ML-r2SCAN+rVV10 gives ScSbS3 (space group P-31m) (remark: without LO-TO splitting) a highest optical phonon frequency at Γ of 331 cm-1.
ML-r2SCAN predicts that Zn(OH)2·H2O (space group P1, No. 1) (remark: without LO-TO splitting) has a highest optical phonon frequency at Γ of 3748 cm-1.
ML-r2SCAN+rVV10 predicts that KHgSbS3 (space group C2/c, No. 15) (remark: without LO-TO splitting) has a highest optical phonon frequency at Γ of 355 cm-1.
ML-r2SCAN gives ThPo7O16 (space group P21/c, No. 14) (remark: without LO-TO splitting) a highest optical phonon frequency at Γ of 707 cm-1.
ML-r2SCAN+U+rVV10 predicts that InZnSbF6 (space group P3) (remark: without LO-TO splitting) has a highest optical phonon frequency at Γ of 494 cm-1.
ML-r2SCAN+rVV10 gives CsCaCl3 (cesium calcium chloride) (space group Pnma, No. 62) (remark: without LO-TO splitting) a highest optical phonon frequency at Γ of 288 cm-1.
ML-r2SCAN+U+rVV10 gives K3AgMnCl6 (space group R-3c) (remark: without LO-TO splitting) a highest optical phonon frequency at Γ of 250 cm-1.
ML-r2SCAN gives the zinc platinum oxide Zn15PtO16 (space group Cm, No. 8) (remark: without LO-TO splitting) a highest optical phonon frequency at Γ of 595 cm-1.
ML-r2SCAN+U gives Na2FeNiF10 (space group P21/c) (remark: without LO-TO splitting) a highest optical phonon frequency at Γ of 715 cm-1.
ML-r2SCAN gives BeAs2O6 (space group P-31m) (remark: without LO-TO splitting) a highest optical phonon frequency at Γ of 819 cm-1.
ML-r2SCAN+U predicts that the yttrium bismuth magnesium oxide YBiMg6O9 (space group P-1, No. 2) (remark: without LO-TO splitting) has a highest optical phonon frequency at Γ of 629 cm-1.
ML-r2SCAN+rVV10 gives Y3Ge3ZrTe8 (space group Cmm2) (remark: without LO-TO splitting) a highest optical phonon frequency at Γ of 202 cm-1.
ML-r2SCAN gives Cu2Hf2O3S (space group C2, No. 5) (remark: without LO-TO splitting) a highest optical phonon frequency at Γ of 671 cm-1.
ML-r2SCAN gives the magnesium vanadium selenide MgV2Se4 (space group C2/m, No. 12) (remark: without LO-TO splitting) a highest optical phonon frequency at Γ of 310 cm-1.
ML-r2SCAN+rVV10 gives the lead yttrium silicide Pb3Y2Si6 (space group Fddd, No. 70) (remark: without LO-TO splitting) a highest optical phonon frequency at Γ of 434 cm-1.
ML-r2SCAN predicts that Ta5Ti8N2O4 (space group P3m1, No. 156) (remark: without LO-TO splitting) has a highest optical phonon frequency at Γ of 639 cm-1.